Calculated results with some random noise added

According to approximate hybrid DFT (HSE06), an In substitutional on Hf neighboring a Sr substitutional on Hf in monoclinic hafnia (space group P2_1/c) (remark: the host may rearrange around In_Hf–Sr_Hf(0); the host may rearrange around Sr_Hf(+1)) has a binding energy (positive if they attract) (In_Hf(-1) + Sr_Hf(+1) → In_Hf–Sr_Hf(0)) of 0.55 eV.